Machine-learning estimates, not calculations

bixbyite In2O3 (space group Ia-3), N on O's site next to S on O's site; ML-estimated hybrid DFT (HSE06); binding energy (N(O)^{•••} + S(O)^{••} -> (N(O)-S(O))^{•••••}, isolated defects minus complex): -0.35 eV
h-BN (space group P63/mmc), C on N's site next to Cd on B's site; ML-predicted hybrid DFT (HSE06); binding energy (C(N)^{×} + Cd(B)^{×} -> (C(N)-Cd(B))^{×}, isolated defects minus complex): 1.28 eV
WSe2 (space group P63/mmc), F migration by the interstitial mechanism, bulk 2H, charge +1; ML-hybrid DFT (HSE06); migration barrier: 1.76 eV
diamond-cubic Ge (space group Fd-3m), Cl on Ge's site next to Ga on Ge's site; ML-hybrid DFT (HSE06); binding energy (Cl(Ge)^{•} + Ga(Ge)′ -> (Cl(Ge)-Ga(Ge))^{×}, isolated defects minus complex): 1.03 eV
4H-SiC, complex of substitutional vanadium on the Si site and Na in an interstitial position; surrogate hybrid DFT (HSE06); binding energy (neutral defects, isolated defects minus complex): 2.1 eV
rhombohedral LaAlO3 (space group R-3c), complex of substitutional Be on the La site and substitutional In on the La site; ML-estimated hybrid DFT (HSE06); binding energy (neutral defects, isolated defects minus complex): 0.18 eV
HfO2 (space group Pca21), Co diffusing interstitially, polar orthorhombic, q=+1; estimated DFT (r2SCAN); migration barrier: 2.19 eV
low quartz (SiO2), complex of substitutional Re on the Si site and C in an interstitial position; estimated hybrid DFT (HSE06); binding energy (Re(Si)^{×} + C(i)′′ -> (Re(Si)-C(i))′′, isolated defects minus complex): 2.01 eV
GaAs (space group F-43m), W diffusing interstitially, zinc-blende, q=+2; ML-DFT (r2SCAN); migration barrier: 1.3 eV
C (space group Fd-3m), Si on C's site next to interstitial C; surrogate hybrid DFT (HSE06); binding energy (Si(C)^{×} + C(i)′′ -> (Si(C)-C(i))′′, isolated defects minus complex): 2.79 eV
ZrO2 (space group P42/nmc), Si–vacancy pair moving on the O sublattice, tetragonal, q=0; ML-DFT (r2SCAN); migration barrier: 2.06 eV
alpha-quartz GeO2 (space group P3121), S on O's site next to a vacancy of Ge; surrogate hybrid DFT (HSE06); binding energy (neutral defects, isolated defects minus complex): 4.75 eV
ZnO (space group P63mc), N diffusing interstitially, wurtzite, q=-1; ML-DFT (r2SCAN); migration barrier: 1.54 eV
BAs (space group F-43m), Ti migration by the vacancy mechanism, zinc-blende, on B's site, paired with a vacancy of B, charge 0; ML-hybrid DFT (HSE06); migration barrier: 4.17 eV
HfZrO4 (space group Pc), F on O's site next to Si on Zr's site, an ordered alloy; ML-hybrid DFT (HSE06); binding energy (Fermi level in the middle of the gap, isolated defects minus complex): 0.52 eV
zinc-blende AlAs (space group F-43m), complex of substitutional Ta on the Al site and a missing Al atom; ML-estimated hybrid DFT (HSE06); binding energy (neutral defects, isolated defects minus complex): 2.09 eV
wurtzite GaN, complex of substitutional As on the Ga site and a native N interstitial; ML-predicted hybrid DFT (HSE06); binding energy (As(Ga)^{••} + N(i)^{×} -> (As(Ga)-N(i))^{••}, isolated defects minus complex): 0.45 eV
Ga2O3 (space group C2/m), Mn migration by the interstitial mechanism, β-phase, charge +1; ML-predicted DFT (r2SCAN); migration barrier: 0.39 eV
BeO (space group P63mc), N diffusing interstitially, wurtzite, q=+1; ML-DFT (r2SCAN); migration barrier: 2.26 eV
theta-Al2O3 (space group C2/m), Cl on O's site next to P on Al's site; ML-hybrid DFT (HSE06); binding energy (Cl(O)^{•} + P(Al)^{×} -> (Cl(O)-P(Al))^{•}, isolated defects minus complex): 0.79 eV
CuAu-I ordered InGaAs2 (space group P-4m2), Mn on Ga's site next to Zn on Ga's site, an ordered alloy; estimated hybrid DFT (HSE06); binding energy (Fermi level at the conduction band minimum, isolated defects minus complex): -0.27 eV
anatase (TiO2), complex of a missing Ti atom and Cl in an interstitial position; ML-hybrid DFT (HSE06); binding energy (v(Ti)^{×} + Cl(i)^{•} -> (v(Ti)-Cl(i))^{•}, isolated defects minus complex): 1.37 eV
zinc-blende ZnSe, complex of substitutional Ba on the Zn site and substitutional Ba on the Zn site; ML-predicted hybrid DFT (HSE06); binding energy (Ba(Zn)^{×} + Ba(Zn)^{×} + h⁺ -> (Ba(Zn)-Ba(Zn))^{•}, isolated defects minus complex): 0.1 eV
wurtzite AlN, complex of substitutional Sc on the Al site and substitutional Ta on the Al site; surrogate hybrid DFT (HSE06) (remark: shallow levels aren't counted); charge-state transition level (0/-1) referenced to the VBM: 5.28 eV
diamond cubic Si (space group Fd-3m), interstitial N next to interstitial Ni; surrogate hybrid DFT (HSE06); binding energy (Fermi level in the middle of the gap, isolated defects minus complex): 0.76 eV
zinc-blende InP, complex of substitutional B on the In site and C in an interstitial position; estimated hybrid DFT (HSE06); binding energy (neutral defects, isolated defects minus complex): 1.03 eV
MgO (space group Fm-3m), B on Mg's site next to Lu on Mg's site; ML-predicted hybrid DFT (HSE06); binding energy (B(Mg)′ + Lu(Mg)^{×} -> (B(Mg)-Lu(Mg))′, isolated defects minus complex): 1.68 eV
HfSiO4 (space group I41/amd), Co diffusing interstitially, zircon-type, q=+2; ML-DFT (r2SCAN); migration barrier: 0.58 eV
tetragonal SrTiO3 (space group I4/mcm), complex of substitutional B on the Sr site and substitutional Ge on the Ti site; ML-estimated hybrid DFT (HSE06); binding energy (neutral defects, isolated defects minus complex): -0.05 eV
zinc-blende GaP, complex of substitutional In on the Ga site and a missing P atom; ML-estimated hybrid DFT (HSE06) (remark: shallow levels aren't counted); charge-state transition level (-2/-3) referenced to the VBM: 2.12 eV
Cu2O (space group Pn-3m), N on O's site next to P on O's site; ML-predicted hybrid DFT (HSE06); binding energy (N(O)^{×} + P(O)^{•} -> (N(O)-P(O))^{•}, isolated defects minus complex): 1.14 eV
WS2 (space group P63/mmc), Cr migration by the interstitial mechanism, bulk 2H, charge 0; surrogate hybrid DFT (HSE06); migration barrier: 1.14 eV